- KNaTe [Pnma], Te vacancy, in the growth that favours it most: ML-r2SCAN+rVV10 with HSE06 band edges (remark: further charges may be stable) defect formation energy at mid-gap 0.11 eV
- LiAgCdGeSe4 [Pc], temperature: 300: ML-DFT-r2SCAN isotopically pure average lattice thermal conductivity at 300 K (r2SCAN, BTE) 1.00 W/(m K)